# Machine-learning estimates for materials that may not exist (not first-principles results)

- Ca₀.₅Ba₀.₅HfO₃–SrSnO₃ heterointerface on a (001) KTaO₃ substrate: an ML model of a dielectric-dependent hybrid+SOC (remark: this method failed a lab check) conduction band offset (SrSnO₃ relative to Ba₀.₅Ca₀.₅HfO₃) -1.75 eV
- β-Ga₁.₂₅Al₀.₇₅O₃–β-Al₁.₂₅In₀.₅Ga₀.₂₅O₃ heterointerface on a (2̄01) β-Al₀.₅In₀.₂₅Ga₁.₂₅O₃ substrate: an ML model of a dielectric-dependent hybrid+SOC (remark: this method failed a lab check) conduction band offset (β-Al₁.₂₅In₀.₅Ga₀.₂₅O₃ relative to β-Al₀.₇₅Ga₁.₂₅O₃) 0.10 eV